Estimated by a model fitted to DFT

Formula	Space group	System	Method	Result
4H-SiC	P6$_3$mc, No. 186	Sc$_\text{C}$-Ti$_\text{Si}$ complex	ML-predicted HSE06 hybrid DFT	binding energy (positive = bound) for neutral defects 0.91 eV
monoclinic HfO$_2$	P2$_1$/c, No. 14	Nb$_\text{Hf}$-Si$_\text{O}$ complex	ML-estimated HSE06 hybrid DFT	binding energy (positive = bound) for Nb$_\text{Hf}^{•}$ + Si$_\text{O}^{••••}$ -> (Nb$_\text{Hf}$–Si$_\text{O}$)$^{•••••}$ -0.39 eV
diamond cubic Si	Fd-3m	O on Si's site next to Te on Si's site	ML-predicted HSE06 hybrid DFT	binding energy (positive = bound) for O$_\text{Si}^{×}$ + Te$_\text{Si}^{×}$ -> (O$_\text{Si}$–Te$_\text{Si}$)$^{×}$ 2.56 eV